Machine-learning estimates, not calculations

[ML-estimated HSE06] theta-Al2O3 [C2/m, #12], defect pair of Ge replacing Al and C at an interstitial site (Ge_Al–C_i): pair binding energy for Fermi level at the valence band maximum (energy cost of separating the pair) = -1.76 eV
[surrogate HSE06] hexagonal GeO2, defect pair of C replacing O and Hf replacing Ge (C_O–Hf_Ge): pair binding energy for neutral defects (energy cost of separating the pair) = -0.55 eV
[ML-estimated HSE06] A-type La2O3, defect pair of Ge replacing La and N replacing O (Ge_La–N_O): pair binding energy for neutral defects (energy cost of separating the pair) = 2.66 eV
[estimated HSE06] wurtzite BeO, defect pair of Hf replacing Be and K at an interstitial site (Hf_Be–K_i): pair binding energy for neutral defects (energy cost of separating the pair) = 1.93 eV
[surrogate HSE06] ZrSiO4 [I4_1/amd, #141], defect pair of N replacing O and Na replacing Si (N_O–Na_Si): pair binding energy for N_O^1+ + Na_Si^0 -> (N_O-Na_Si)^1+ (energy cost of separating the pair) = 4.26 eV
[ML-predicted HSE06] zinc-blende GaAs [F-43m, #216], defect pair of Ca replacing Ga and Si replacing Ga (Ca_Ga–Si_Ga): pair binding energy for Ca_Ga^1- + Si_Ga^1+ -> (Ca_Ga-Si_Ga)^0 (energy cost of separating the pair) = 0.38 eV
[ML-HSE06] cubic diamond (C), defect pair of H at an interstitial site and vanadium at an interstitial site: pair binding energy for neutral defects (energy cost of separating the pair) = 3.4 eV
[ML-HSE06] c-BAs, defect pair of Al replacing B and N at an interstitial site (Al_B–N_i): pair binding energy for Fermi level in the middle of the gap (energy cost of separating the pair) = 0.23 eV
[estimated HSE06] zinc-blende ZnSe [F-43m], interstitial Mn next to interstitial Mn: pair binding energy for Mn_i^0 + Mn_i^0 -> (Mn_i-Mn_i)^0 (energy cost of separating the pair) = 0.89 eV
[ML-predicted HSE06] m-ZrO2, defect pair of N replacing O and Fe at an interstitial site (N_O–Fe_i): pair binding energy for Fermi level at the conduction band minimum (energy cost of separating the pair) = 0.02 eV
[estimated HSE06] monoclinic Ga2O3, defect pair of Fe replacing Ga and F at an interstitial site (Fe_Ga–F_i): pair binding energy for Fermi level at the host's own trapped hole's level (energy cost of separating the pair) = -0.03 eV
[ML-estimated HSE06] beta-Si3N4, defect pair of As replacing N and the Si vacancy (As_N–V_Si): pair binding energy for As_N^0 + V_Si^0 -> (As_N-V_Si)^0 (energy cost of separating the pair) = 6.5 eV
[estimated HSE06] o-HfO2 [Pca2_1, #29], defect pair of Mo replacing Hf and Fe at an interstitial site (Mo_Hf–Fe_i): pair binding energy for Fermi level in the middle of the gap (energy cost of separating the pair) = 0.25 eV
[surrogate HSE06] rutile SnO2, defect pair of Hf replacing Sn and the O vacancy (Hf_Sn–V_O): pair binding energy for Hf_Sn^0 + V_O^2+ -> (Hf_Sn-V_O)^2+ (energy cost of separating the pair) = 0.1 eV
[ML-predicted HSE06] wurtzite GaN [P6_3mc, #186], defect pair of C replacing N and O at an interstitial site (C_N–O_i): pair binding energy for neutral defects (energy cost of separating the pair) = 1.3 eV
[ML-estimated HSE06] Si-I, defect pair of a substitutional Ag atom and Mn at an interstitial site (Ag_Si–Mn_i): pair binding energy for neutral defects (energy cost of separating the pair) = 2.03 eV
[estimated HSE06] 4H-SiC, defect pair of Al replacing Si and Nb replacing Si (Al_Si–Nb_Si): pair binding energy for Al_Si^1- + Nb_Si^0 -> (Al_Si-Nb_Si)^1- (energy cost of separating the pair) = 0.15 eV
[ML-HSE06] rutile TiO2 [P4_2/mnm, #136], defect pair of Ca replacing Ti and F replacing O (Ca_Ti–F_O): pair binding energy for Ca_Ti^0 + F_O^1+ -> (Ca_Ti-F_O)^1+ (energy cost of separating the pair) = 0.36 eV
[ML-estimated HSE06] wurtzite AlN [P6_3mc, #186], defect pair of Cd replacing Al and Zn replacing Al (Cd_Al–Zn_Al): pair binding energy for Cd_Al^0 + Zn_Al^0 -> (Cd_Al-Zn_Al)^0 (energy cost of separating the pair) = 0.19 eV
[ML-HSE06] zircon-type HfSiO4, defect pair of La replacing Hf and the Si vacancy (La_Hf–V_Si): pair binding energy for neutral defects (energy cost of separating the pair) = 1.48 eV
[surrogate HSE06] alpha-quartz SiO2, defect pair of As replacing Si and an O-on-Si antisite defect (As_Si–O_Si): pair binding energy for Fermi level in the middle of the gap (energy cost of separating the pair) = 1 eV
[surrogate HSE06] zinc-blende InP [F-43m], Cd on In's site next to interstitial Cr: pair binding energy for Cd_In^1- + Cr_i^1+ -> (Cd_In-Cr_i)^0 (energy cost of separating the pair) = 0.55 eV
[ML-HSE06] 2H-MoS2 [P6_3/mmc, #194], defect pair of Re replacing Mo and Ti replacing Mo (Re_Mo–Ti_Mo): pair binding energy for Re_Mo^1+ + Ti_Mo^2- -> (Re_Mo-Ti_Mo)^1- (energy cost of separating the pair) = 0.84 eV
[ML-HSE06] bixbyite Y2O3, defect pair of Hf replacing Y and Cu at an interstitial site (Hf_Y–Cu_i): pair binding energy for neutral defects (energy cost of separating the pair) = 1.18 eV
[surrogate HSE06] ordered Hf0.5Zr0.5O2 [Pc, #7], defect pair of the O vacancy and K at an interstitial site (V_O–K_i), alloy in an ordered configuration: pair binding energy for neutral defects (energy cost of separating the pair) = 1.21 eV
[ML-predicted HSE06] Ge-I, defect pair of H at an interstitial site and Li at an interstitial site (H_i–Li_i): pair binding energy for H_i^1- + Li_i^1+ -> (H_i-Li_i)^0 (energy cost of separating the pair) = 0.92 eV
[estimated HSE06] fluorite CeO2, defect pair of Na replacing Ce and Sr replacing Ce (Na_Ce–Sr_Ce): pair binding energy for Na_Ce^1- + Sr_Ce^2- -> (Na_Ce-Sr_Ce)^3- (energy cost of separating the pair) = 0.4 eV
[estimated HSE06] rhombohedral LaAlO3 [R-3c], Be on La's site next to Re on Al's site: pair binding energy for neutral defects (energy cost of separating the pair) = 4.13 eV
[surrogate HSE06] bixbyite In2O3 [Ia-3, #206], defect pair of La replacing In and Zr replacing In (La_In–Zr_In): pair binding energy for Fermi level at the conduction band minimum (energy cost of separating the pair) = 0.12 eV
[ML-estimated HSE06] h-BN, defect pair of C replacing B and I replacing N (C_B–I_N): pair binding energy for C_B^1+ + I_N^2+ -> (C_B-I_N)^3+ (energy cost of separating the pair) = -1.59 eV
[ML-predicted HSE06] cubic GaP, defect pair of C replacing P and Sc replacing Ga (C_P–Sc_Ga): pair binding energy for Fermi level in the middle of the gap (energy cost of separating the pair) = 0.12 eV
[ML-predicted HSE06] ZnGaInO4 [P2/m, #10], defect pair of Ti replacing Zn and Y replacing Zn (Ti_Zn–Y_Zn), alloy in an ordered configuration: pair binding energy for Fermi level in the middle of the gap (energy cost of separating the pair) = -0.47 eV